# Output of a DFT surrogate for possibly hypothetical materials (not first-principles results)

ML-r2SCAN run on Ra3Er2O5Br2 (I4/mmm) (remark: without LO-TO splitting) finished: highest-frequency Γ mode without LO–TO splitting = 631 cm-1
ML-r2SCAN+rVV10 run on NiAl (110)/1L PtS2 finished: W_ad (unrelaxed) = 1.35 J m⁻²
ML-r2SCAN run on NbMo2In2C2 (P63/mmc) finished: modulus of rigidity = 82 GPa
ML-r2SCAN run on Ir4Al (I4/m, #87) finished: predicted electronic band gap = 0.00 eV
ML-r2SCAN run on TaSb (P-6m2, #187) (remark: without LO-TO splitting) finished: highest-frequency Γ mode without LO–TO splitting = 202 cm-1
ML-r2SCAN+rVV10 run on film of Fm-3m Mg2Ge (111) on F-43m AlP (111)A (remark: this method failed a lab check) finished: work of separation (WoS) = 1.21 J m⁻²
ML-r2SCAN+rVV10 with HSE06 band edges run on P6_3mc PbI2 (0001) [4H polytype]/Cmc2_1 Bi2SiO5 (100) stack finished: VBO (PbI2 relative to Bi2SiO5) = 1.19 eV
ML-r2SCAN run on (SeF3)(BF4) (Pnma, #62), (021) slab finished: surface energy per unit area = 0.11 J m⁻²
ML-r2SCAN with HSE06's shift run on melt-quenched amorphous niobium-tellurium-selenium-sulfur (22 at.% Nb, 15 at.% Te, 58 at.% Se and 5 at.% S) (remark: a learned potential made the glass; this method failed a lab check) finished: predicted Tauc band gap = 1.27 eV
ML-r2SCAN+rVV10 run on Rb2Li2ThS4 (C2/m, #12), (110) slab finished: surface energy per unit area = 0.51 J m⁻²
ML-r2SCAN run on Sc2O3 (Pnma), (100) surface, from the bulk band edges finished: valence band maximum below the vacuum level = 6.89 eV
ML-RPBE run on Y11PdW12O48 (Pm, #6), (100) slab finished: OH adsorption energy using the revised PBE functional of Hammer, Hansen and Nørskov = -0.82 eV